Values estimated by a neural network for materials that may not exist

## CaAgSb3Pd2 (space group I4mm, no. 107)
ML-r²SCAN results
direction-averaged coefficient of linear thermal expansion (CLTE) at room temperature: 16.8 ×10⁻⁶ K⁻¹

## SrHf0.5Ti0.5O3/PbHfO3 interface, coherently strained to (001)-oriented PbHfO3
an ML model of a dielectric-dependent hybrid with spin–orbit coupling results
remark: this method failed a lab check
VBM of the first layer relative to the second layer: -0.89 eV

## Ti3Ni4B4C3 (space group I4/mmm, no. 139)
ML-r²SCAN results
shear modulus: 140 GPa

## La3SbS2 (space group Immm, no. 71)
ML-r²SCAN+rVV10 results
heat of formation: -2.12 eV/atom

## La3CuSiSe7 (space group P63), O on Se's site
ML-r²SCAN+rVV10 with HSE06 band edges results
remark: further charges may be stable
ε(0/-) − E_v: 2.32 eV

## LaNiAl4 (space group Cmcm)
ML-r²SCAN results
heat of formation: -0.53 eV/atom

## Ba4Ga3Sn (space group Pmm2, no. 25), (102) slab
ML-RPBE results
RPBE adsorption energy of O: -1.70 eV

## glassy Sb20Te61Se19 (at.%)
ML-r²SCAN+rVV10 results
remark: a learned potential made the glass
E_form: 0.02 eV/atom

## CuAu(101) on a B-type pentoxide-structured Nb2O5(100) substrate
ML-r²SCAN+rVV10 with HSE06 band edges results
Φ_Bn: 0.36 eV

## CoMnCr2O6 (space group R3, no. 146)
ML-r²SCAN+U results
effective mass of holes: 6.4 m0

## BaSr5Ca2 (space group Pbam)
ML-r²SCAN results
bulk modulus B: 12.3 GPa

## PtAuSe4 (space group P2/m, no. 10), selenium interstitial migration, path: the easiest
ML-r²SCAN+rVV10 on a learned potential's paths results
migration barrier: 0.39 eV